This document contains no calculations or measurements, only machine-learned estimates of what each named method would give. Some random noise has been added.

In ML-estimated HSE, the interstitial trapping energy associated with the complex formed when a single zirconium interstitial joins a vacancy decorated with one Se on adjacent substitutional sites in diamond cubic silicon (remark: all defects neutral) is 3.2 eV.
The ML-estimated HSE prediction for the capture energy (drop in energy on adding one neutral interstitial to the neutral cluster) of the Ti_i defect held at the vacancy-centred Ga2V cluster in α-germanium is 2.8 eV.
For the Cu_Si–Pd_Si pair in zinc-blende SiGe (an ordered alloy), the binding energy (positive if they attract) (between neutral defects) expected from ML-estimated HSE is about 0.8 eV.
The entry for a monovacancy with one B and three Mg substituted in its first shell in Si records the ML-estimated HSE total binding energy (energy released on assembling the neutral cluster from isolated neutral defects) as about 4.8 eV.
The entry for Ga on Ge's site next to interstitial Nb in zinc-blende SiGe (F-43m, an ordered alloy) records the ML-estimated HSE binding energy (energy cost of separating the pair) for neutral pair from neutral constituents as 1.05 eV.
What does ML-estimated HSE give for the binding energy of the added interstitial of diamond cubic Si containing manganese at an interstitial site attached to a single AlV defect (remark: all defects neutral)? 2.3 eV.
With exchange and correlation described by ML-estimated HSE, the sequential binding energy (energy with which the preformed neutral cluster holds one further neutral interstitial) for a single palladium interstitial trapped by a monovacancy with four B substituted in its first shell in diamond-cubic Ge (Fd-3m) is about 2.7 eV.
The ML-estimated HSE interstitial-to-cluster binding energy for the Ag_i defect attached to a complex of one vacancy and one B on adjoining lattice sites in elemental silicon (Si) (remark: all defects neutral) is about 4.4 eV.
The ML-estimated HSE number for the E_bind (neutral defects, positive = bound) of a pair made of a substitutional Mg impurity at the Si site and a substitutional Sb impurity at the Ge site in zinc-blende SiGe (ordered arrangement of the alloy atoms) is 1.8 eV.
For the titanium interstitial attached to the dopant-decorated vacancy Ga2V in α-Ge, we find the ML-estimated HSE capture energy (drop in energy on adding one neutral interstitial to the neutral cluster) to be 2.47 eV.
